Learned estimates of DFT results for materials that may not exist (not simulated directly).

* melt-quenched amorphous SiTiLaON (30 at.% Si, 2.8 at.% Ti, 2.1 at.% La, 58 at.% O and 7.2 at.% N): an ML model of a learned potential density 2.60 g/cm3
* ThPdIn in P21/m: ML-DFT-r2SCAN shear modulus 32.7 GPa
* GaP₀.₅₆₂₅As₀.₄₃₇₅/GaP₀.₂₅As₀.₇₅, (110) orientation, at the in-plane lattice constant of GaAs: ML-HSE06 + SOC (remark: this method failed a lab check) barrier height for electrons going from the first layer to the second layer -0.11 eV
* Sc6Ge4O17 in P2/c, (001) surface, from the bulk band edges: ML-DFT-HSE06 ionization potential 7.76 eV
* monoclinic Bi₉Cs₁₀Na₁₄S₂₇Y in P2₁/c: ML-r2SCAN+rVV10 effective mass of electrons 0.80 mₑ
* monoclinic Al₂Cu₂S₃Se in C2, Mg at the Al position: ML-r2SCAN with HSE06 band edges (remark: further charges may be stable) acceptor ionization energy (0/1−) 0.20 eV
* Sr3InBiPbO7 in C2/c, (111) surface: ML-DFT-r2SCAN surface energy σ 0.61 J/m²
* melt-quenched amorphous gallium zinc aluminum oxide (Zn/(Ga+Zn+Al) = 0.46, Al/(Ga+Zn+Al) = 0.06): ML-r2SCAN+rVV10 (remark: a learned potential made the glass) Young's modulus 100 GPa